Estimates for ideal, clean interfaces

| compound | functional | remark | work of separation W_sep [J m-2] |
|---|---|---|---|
| film of trigonal PtSe2(0001) on cubic ZrRh3(111) | ML-predicted r2SCAN+rVV10 | - | 2.1 |
| film of fcc Ni(110) on cubic Ca(111) | ML-predicted r2SCAN+rVV10 | - | 3.14 |
| film of cubic AlP(100) on orthorhombic perovskite NaMgF3(101) | ML-predicted r2SCAN+rVV10 | - | 1.18 |
| Pna21 CdP2(010) on P-421m AgYTe2(001) | ML-predicted r2SCAN+rVV10 | - | 0.56 |
| film of fcc Pd(110) on orthorhombic SrRuO3(100) | ML-predicted r2SCAN+rVV10 | - | 2.45 |
| film of trigonal Ag2F(10-10) on delafossite PtCoO2(0001) | ML-predicted r2SCAN+rVV10 | - | 2.86 |
| film of tetragonal Ni2B(110) on orthorhombic V3B4(001) | ML-predicted r2SCAN+rVV10 | - | 4.96 |
| film of tetragonal Ta2B(001) on tetragonal Y2BiO2(001) | ML-predicted r2SCAN+rVV10 | - | 2.79 |
| P4132 Nb3Al2C(100) on R-3m BaSiF6(10-10) | ML-predicted r2SCAN+rVV10 | this method failed a lab check: work of separation | 0.79 |
| P63/mmc NbSe2(0001) on R3m NiS(02-21) | ML-predicted r2SCAN+rVV10 | - | 0.55 |
| film of cubic ScAuSn(110) on tetragonal BaTiO3(110) | ML-predicted r2SCAN+rVV10 | - | 1.62 |
| film of cubic PbTiO3(110) on rhombohedral KPrO2(10-14) | ML-predicted r2SCAN+rVV10 | - | 0.91 |
| Sr(001) on SiO2(110) (rutile structure) | ML-predicted r2SCAN+rVV10 | this method failed a lab check: a work of adhesion's change between two substrates | 1.33 |
| film of tetragonal CuAl2(101) on rhombohedral Bi(0001) | ML-predicted r2SCAN+rVV10 | - | 0.79 |
| film of tetragonal TaO2(101) on layered LiNbO2(0001) | ML-predicted r2SCAN+rVV10 | this method failed a lab check: work of separation | 0.93 |
| film of bcc Ta(110) on cubic Mo3Si(111) | ML-predicted r2SCAN+rVV10 | - | 4.65 |